# Predictions of a model fitted to DFT for known or invented materials (not simulated directly)

Compound, Theory, Remark, ρ [g cm⁻³]
amorphous Sc87Si13 oxide, ML-r2SCAN+rVV10, a learned potential made the glass, 3.65
FeWP metallic glass (atomic ratio Fe:W:P = 73:4:23), ML-r²SCAN, a learned potential made the glass, 7.68
a-Si23Ba10.1Al4.8B2.4O44.7N14.9, ML-r2SCAN+rVV10, a learned potential made the glass, 3.50
a-In39.04Hf0.8O60.16, ML-r2SCAN+rVV10, a learned potential made the glass, 6.96